compound & space group & theory & result \\
\hline
Ca3Al10Ga5Ru3 & No. 83 & ML-r2SCAN & bulk modulus 90 GPa \\
1L-HfSe2 in contact with 1T-TaSe2 & - & ML-r2SCAN+rVV10 & unrelaxed work of separation 0.26 J/m² \\